Surrogate-model predictions

1. Pm-3m ScPt(110) on P4/mmm MnPt(101): ML-predicted r2SCAN+rVV10 work of separation 3.02 J/m²
2. TiSe(10-10) (P63/mmc) on CdTe(110) (F-43m): ML-predicted r2SCAN+rVV10 (remark: this method failed a lab check: work of separation) work of separation 0.75 J/m²
3. P63/mmc Nb2AlC(0001) on Fd-3m ZrW2(111): ML-predicted r2SCAN+rVV10 work of separation 6.36 J/m²
4. Pm-3m PrCd(100) on I41/amd BaCu2O2(001): ML-predicted r2SCAN+rVV10 (remark: this method failed a lab check: work of separation) work of separation 2.7 J/m²
5. HfN(100) (Fm-3m) on Ti2GaC(0001) (P63/mmc): ML-predicted r2SCAN+rVV10 work of separation 2.7 J/m²
6. CoSi(100) (P213) on ZrAl3(001) (I4/mmm): ML-predicted r2SCAN+rVV10 work of separation 3.04 J/m²
7. Im-3m Li(110) on Im-3m Nb(100): ML-predicted r2SCAN+rVV10 work of separation 1.73 J/m²
8. CuS(0001) (P63/mmc) on CoGe(100) (C2/m): ML-predicted r2SCAN+rVV10 work of separation 1.64 J/m²
9. Ce(001) on Si-ended W5Si3(110) (W5Si3 structure): ML-predicted r2SCAN+rVV10 (remark: this method has passed no lab check, and failed one on pairs that react) work of separation 2.92 J/m²
10. Ta2B(101) (I4/mcm) on CdTe(111)A (F-43m): ML-predicted r2SCAN+rVV10 (remark: this method failed a lab check: work of separation) work of separation 1.95 J/m²
11. RbCaF3(100) (Pm-3m) on CaO2H2(0001) (P-3m1): ML-predicted r2SCAN+rVV10 work of separation 0.54 J/m²
12. Bi(01-15) (R-3m) on LaH2(110) (Fm-3m): ML-predicted r2SCAN+rVV10 work of separation 1.2 J/m²
13. Mo2GaC(0001) (P63/mmc) on Pt2B(0001) (P63/mmc): ML-predicted r2SCAN+rVV10 work of separation 5.43 J/m²
14. HfIr3(100) (Pm-3m) on LaMg(111) (Pm-3m): ML-predicted r2SCAN+rVV10 work of separation 4.22 J/m²
15. RuO2(110) (P42/mnm) on YB2(10-11) (P6/mmm): ML-predicted r2SCAN+rVV10 work of separation 3.47 J/m²
16. RbAlF4(100) (P4/mbm) on B6As(01-12) (R-3m): ML-predicted r2SCAN+rVV10 work of separation 0.89 J/m²
17. TaO2(110) (P42/mnm) on La(111) (Fm-3m): ML-predicted r2SCAN+rVV10 work of separation 2.44 J/m²
18. LuRh2(110) (Fd-3m) on Pt2Si(101) (I4/mmm): ML-predicted r2SCAN+rVV10 work of separation 3.73 J/m²
19. LaMg3(110) (Fm-3m) on La2Zr2O7(110) (Fd-3m): ML-predicted r2SCAN+rVV10 (remark: this method failed a lab check: work of separation) work of separation 0.88 J/m²
20. BaSe3(100) (P-421m) on Sb2TeSe2(0001) (R3m): ML-predicted r2SCAN+rVV10 work of separation 0.32 J/m²
21. I4/m Nb4N5(100) on P-3m1 Ta2C(0001): ML-predicted r2SCAN+rVV10 work of separation 3.88 J/m²
22. LaCuOS(101) (P4/nmm) on BaCu2S2(001) (Pnma): ML-predicted r2SCAN+rVV10 work of separation 1.53 J/m²
23. Ce(111) coating on InTaO4(−111): ML-predicted r2SCAN+rVV10 (remark: this method failed a lab check: a work of adhesion's change between two substrates) work of separation 2.74 J/m²
24. ScAl3(111) (Pm-3m) on Li2S(110) (Fm-3m): ML-predicted r2SCAN+rVV10 (remark: this method failed a lab check: work of separation) work of separation 0.72 J/m²